Machine-learning estimates for materials that may not exist.

[ML-r²SCAN on a learned potential's paths] trivanadium silicide (V3Si) in Pm-3n, migration of the vanadium interstitial, path: the easiest: migration barrier = 0.05 eV
[ML-HSE06 on a learned potential's paths] BaMg2Se3 in Cmcm, migration of the barium interstitial, ion charge: 2, path: the easiest: migration barrier = 0.78 eV
[ML-r²SCAN on a learned potential's paths] TaV3WC2 in R-3m, vanadium vacancy hopping, path: the easiest: migration barrier = 2.51 eV
[ML-r²SCAN on a learned potential's paths] Cu3Bi4 in C2/m, copper vacancy hopping, path: the easiest: migration barrier = 0.67 eV
[ML-r²SCAN on a learned potential's paths] V5Pd6 in Cmmm, palladium vacancy hopping, path: the easiest: migration barrier = 1.06 eV
[ML-HSE06 on a learned potential's paths] ordered Ga0.75In0.25P in I-42m, migration of the indium interstitial, ion charge: 3, path: the easiest: migration barrier = 0.88 eV
[ML-HSE06 on a learned potential's paths] radium oxide (RaO) in P4/nmm, radium vacancy hopping, ion charge: 2, path: the easiest: migration barrier = 1.00 eV
[ML-HSE06 on a learned potential's paths] Sm2ErNbO7 in C2221, erbium vacancy hopping, ion charge: 3, path: the easiest: migration barrier = 2.59 eV
[ML-r²SCAN on a learned potential's paths] A15 trichromium silicide, chromium vacancy hopping, path: the easiest: migration barrier = 1.32 eV
[ML-r²SCAN on a learned potential's paths] Mn3Ba in P63/mmc, manganese vacancy hopping, path: the easiest: migration barrier = 0.77 eV
[ML-r²SCAN on a learned potential's paths] La2MoO6 in I41/acd, La migration by the vacancy mechanism, charge: 3, path: the easiest: migration barrier = 1.88 eV
[ML-HSE06 on a learned potential's paths] SrFeIrO5 in P-1, oxygen vacancy hopping, ion charge: -2, path: the easiest: migration barrier = 1.07 eV
[ML-HSE06 on a learned potential's paths] CaPo2O5 in P-1, calcium vacancy hopping, ion charge: 2, path: the easiest: migration barrier = 2.12 eV
[ML-HSE06 on a learned potential's paths] Sr2CuF6 in Cmce, F migration by the vacancy mechanism, charge: -1, path: the easiest: migration barrier = 0.19 eV
[ML-HSE06 on a learned potential's paths] Zn2SnSiAs4 in I-42m, Zn migration by the interstitial mechanism, path: the easiest: migration barrier = 0.52 eV
[ML-r²SCAN+rVV10 on a learned potential's paths] Ca5Sn2As6 in Pbam, migration of the calcium interstitial, ion charge: 2, path: the easiest: migration barrier = 0.75 eV